Within ML-r2SCAN+rVV10, an Au(111)/CrB-structured YSi(111) stack (remark: this method failed a lab check) is found to have a work of separation of 2.41 J/m².

Within ML-r2SCAN+rVV10, a TiAl(101)/K-terminated cubic perovskite-structured KMgF3(001) stack (remark: this method failed a lab check) is found to have a work of separation of 0.36 J/m².

Within ML-r2SCAN+rVV10, a Zn(0001)/scheelite-structured LiYF4(112) stack (remark: this method failed a lab check) is found to have a work of separation of 0.31 J/m².

Pt(111) on B-ended Ta2B(001) (CuAl2 structure) was studied in ML-r2SCAN+rVV10 (remark: this method failed a lab check), where its work of separation equals 5.05 J/m².

a CuAu(101)/rock salt-structured VN(110) stack was studied in ML-r2SCAN+rVV10 (remark: this method failed a lab check), where its work of separation equals 2.44 J/m².

Rh(001) on YB2(10−11) (aluminium diboride structure) was studied in ML-r2SCAN+rVV10 (remark: this method failed a lab check), where its work of separation equals 4.45 J/m².

a Co(0001)/calcium hexaboride-structured LaB6(111) stack was studied in ML-r2SCAN+rVV10 (remark: this method failed a lab check), where its work of separation equals 2.64 J/m².

Within ML-r2SCAN+rVV10, an Al3Sc(111)/FeB-structured TiSi(001) stack (remark: this method failed a lab check) is found to have a work of separation of 2.42 J/m².

Within ML-r2SCAN+rVV10, a CuAu(101)/ZrO2(110) (polar orthorhombic hafnia type) stack (remark: this method failed a lab check) is found to have a work of separation of 1.18 J/m².

Within ML-r2SCAN+rVV10, a CoAl(110)/tugarinovite-structured WO2(111) stack (remark: this method failed a lab check) is found to have a work of separation of 2.00 J/m².

a Pt(111)/CrB-structured NbB(010) stack was studied in ML-r2SCAN+rVV10 (remark: this method failed a lab check), where its work of separation equals 5.31 J/m².

Within ML-r2SCAN+rVV10, a Li(110)/rutile-structured SnO2(100) stack (remark: this method failed a lab check) is found to have a work of separation of 3.19 J/m².

Within ML-r2SCAN+rVV10, a Mo(110)/rhombohedral MoB2-structured MoB2(10−14) stack (remark: this method failed a lab check) is found to have a work of separation of 4.62 J/m².

Within ML-r2SCAN+rVV10, an Ag(001)/CuAl2-structured Ta2Si(112) stack (remark: this method failed a lab check) is found to have a work of separation of 2.60 J/m².

Within ML-r2SCAN+rVV10, Os(0001) on B-ended YB2(0001) (aluminium diboride structure) (remark: this method failed a lab check) is found to have a work of separation of 5.70 J/m².

Within ML-r2SCAN+rVV10, a Cu(111)/rock salt-structured NbC(110) stack (remark: this method failed a lab check) is found to have a work of separation of 3.46 J/m².

Within ML-r2SCAN+rVV10, a Fe(110)/β-YF3-structured YF3(010) stack (remark: this method failed a lab check) is found to have a work of separation of 0.56 J/m².

a Sr(111)/fluorite-structured CoSi2(110) stack was studied in ML-r2SCAN+rVV10 (remark: this method failed a lab check), where its work of separation equals 2.36 J/m².

Within ML-r2SCAN+rVV10, an Ag(001)/scheelite-structured CaMoO4(112) stack (remark: this method failed a lab check) is found to have a work of separation of 0.58 J/m².

an Ir(001)/wurtzite-structured GaN(11−20) stack was studied in ML-r2SCAN+rVV10 (remark: this method failed a lab check), where its work of separation equals 2.86 J/m².

an Al3Sc(111)/rhombohedral perovskite-structured LaAlO3(10−10) stack was studied in ML-r2SCAN+rVV10 (remark: this method failed a lab check), where its work of separation equals 1.09 J/m².

Within ML-r2SCAN+rVV10, K(110) on Sn-ended SrSnO3(010) (orthorhombic perovskite structure) (remark: this method failed a lab check) is found to have a work of separation of 1.46 J/m².

Within ML-r2SCAN+rVV10, Pb(111) on Si3N4(10−10) (β-silicon nitride structure) (remark: this method failed a lab check) is found to have a work of separation of 1.17 J/m².

a Ni(001)/Si-terminated FeSi-structured CoSi(111) stack was studied in ML-r2SCAN+rVV10 (remark: this method failed a lab check), where its work of separation equals 4.23 J/m².